Surrogate-model predictions

hafnia (HfO2) in Pca2_1, (Ba(Hf) + C(i)) complex by ML-hybrid DFT (HSE06) (remark: shallow levels aren't counted) → E(−2/+2) - E_VBM 3.52 eV